Predictions of a model fitted to DFT for possibly hypothetical materials (not simulated directly):

ML-r2SCAN gives monoclinic Si31ZrC48 in Cm a bulk modulus B of 229 GPa.
ML-r2SCAN gives orthorhombic La3Mg2Pt2AuIn in Amm2 a formation energy from the elements of -0.94 eV per atom.
ML-r2SCAN predicts that monoclinic V7Fe7TcSbP8O40 in P2_1/c has a bulk modulus B of 132 GPa.
ML-r2SCAN+rVV10 predicts that cubic Mo(110) on a tetragonal SnO2(100) substrate (remark: this method failed a lab check) has an ideal work of separation (W_sep) of 3.73 J/m^2.
ML-r2SCAN+rVV10 predicts that Im-3m Mo(110) on C2/m AlNbO4(001) (remark: this method failed a lab check) has an ideal work of separation (W_sep) of 1.55 J/m^2.
ML-RPBE predicts that the (11-20) surface of Cu5Ga in P63/mmc has a DFT-RPBE adsorption energy E_ads of O of 0.63 eV.
ML-r2SCAN predicts that orthorhombic BaSc2BePd2S7 in P2_12_12_1 has an electronic contribution to the dielectric constant of 7.97.
ML-HSE06 on a learned potential's paths gives interstitial Li (Li_i) diffusion in hexagonal Li3LaAs2 in P6_3mc (ion charge: 2, path: the easiest) a migration barrier of 0.50 eV.
ML-r2SCAN predicts that RbHfAsSe in P21/m (at 300 K) has an isotopically pure κph of 2.72 W/(m·K).
ML-r2SCAN+rVV10 gives trigonal LaAgSn2Te6 in P31m a predicted band gap of 0.00 eV.
ML-r2SCAN+U gives monoclinic FeCO3 in C2/c (T = 300 K) an isotopically pure κph of 6.8 W/(m·K).
ML-r2SCAN with HSE06 band edges predicts that the TiAl/Ge(001) interface (remark: this method failed a lab check) has a barrier height ΦBn of 0.43 eV.
ML-r2SCAN gives orthorhombic LiCaAsO4 in Cmcm a bulk modulus B of 90 GPa.
ML-r2SCAN+rVV10 with HSE06 band edges gives a Ge vacancy in monoclinic GeS2 in P2_1/c (in the growth environment that most promotes this defect) (remark: further charges may be stable) a formation energy with the Fermi level at midgap of 1.89 eV.
ML-r2SCAN predicts that the (10-1) surface of Ti2Cr2N3 in C2/m has a specific surface energy of 1.65 J/m^2.
ML-HSE06 predicts that an As vacancy in trigonal BaZn2As2 in P-3m1 (remark: further charges may be stable) has an ε(1+/0) − Ev of 0.77 eV.
ML-r2SCAN+rVV10 with HSE06 band edges gives Pnma IrSi(011) on Pmna PdP2O6(210) (remark: this method failed a lab check) a barrier height ΦBn of 2.61 eV.
ML-HSE06 + SOC predicts that In0.75Ga0.25As/In0.5Al0.5As0.9375P0.0625 on Ge(110) (remark: this method failed a lab check) has a conduction band offset (In0.5Al0.5As0.9375P0.0625 relative to In0.75Ga0.25As) of 0.51 eV.
ML-r2SCAN+rVV10 gives Ir(111) on LiYF4(101) (scheelite structure) (remark: this method failed a lab check) a separation work of 0.49 J/m^2.
ML-r2SCAN+rVV10 predicts that the (331) facet of cubic ordered Hg0.125Cd0.875Te in F-43m has a specific surface energy of 0.42 J/m^2.
ML-r2SCAN+rVV10 gives cubic Mg2Si(110) on a hexagonal Tb(10-11) substrate (remark: this method failed a lab check) an ideal work of separation (W_sep) of 2.08 J/m^2.
ML-r2SCAN+rVV10 with HSE06 band edges predicts that Pnma Ni2Ge(001) on F-43m BeS(111)B (remark: this method failed a lab check) has a barrier height ΦBn of 1.97 eV.
ML-r2SCAN gives cubic PbSn7 in P-43m a shear modulus of elasticity of 22.9 GPa.
ML-r2SCAN+rVV10 gives triclinic C18H20LiN2O10Cr2 in P-1 a formation energy from the elements of -0.53 eV per atom.
ML-r2SCAN with HSE06's shift predicts that non-crystalline hafnium lanthanum germanium oxide (Hf0.49La0.31Ge0.2O1.845) (remark: a learned potential made the glass; this method failed a lab check) has a predicted E_Tauc of 5.42 eV.
ML-r2SCAN predicts that amorphous SiO2/HfO2 with an oxide layer of B, at 3.6×10¹⁴ cations/cm² (remark: a learned potential made the glass; this method failed a lab check; the HfO2 is largely crystalline) has a ΔVth of -0.140 V.
ML-r2SCAN+rVV10 predicts that Hf4Bi3Te in P4mm has a bulk modulus B of 47.4 GPa.
ML-r2SCAN+rVV10 gives monoclinic Mg2Zr2SnTe3Se4 in C2/c (T = 300 K) an isotopically pure κph of 1.42 W/(m·K).
ML-r2SCAN and r2SCAN+rVV10 predicts that Zr3Ti4SnSe16 in I41/acd has a static k value of 31.4.
an ML model of a learned potential gives amorphous Sc46Sr39Si15 oxide a ρ of 3.90 g cm⁻³.
ML-r2SCAN+rVV10 gives C6H12Cl2HgN4O3 in P-1 a me* of 2.36 m_e.
ML-r2SCAN+rVV10 gives 1L-ZrS2 supported on V(110) a Wad (unrelaxed) of 3.41 J/m^2.